Values estimated by a neural network for real and hypothetical materials

Compound & Space group & System & Theory & Remark & Result \\
\hline
Tc$_6$Cr$_4$Yb$_3$Tb$_2$ & No. 156 & - & ML-r2SCAN meta-GGA & - & plasma frequency 1.98 eV \\
AlGaSb (37.5% Al)/InAs$_{0.25}$P$_{0.5}$Sb$_{0.25}$ heterojunction grown on GaSb(001) & - & - & ML-HSE06+SOC & this method failed a lab check & conduction-band edge of InAs$_{0.25}$P$_{0.5}$Sb$_{0.25}$ above that of Al$_{0.375}$Ga$_{0.625}$Sb -0.94 eV \\
Al$_2$Cd$_2$S$_5$ & No. 164 & at 300 K & ML-r2SCAN+rVV10 & - & lattice thermal conductivity κ$_l$ in the absence of isotopic disorder 5.2 W/m·K \\
Li2PbS3 & Cmcm & - & ML-DD-r2SCANH with spin-orbit coupling & - & predicted band-gap energy 1.52 eV \\